Machine-learning estimates, not calculations

| Formula | Functional | Remark | Work of separation [J/m²] |
|---|---|---|---|
| I4/mcm Mo2B(101) on Pnna SnWO4(010) | ML-predicted r2SCAN+rVV10 | this method failed a lab check: work of separation | 1.84 |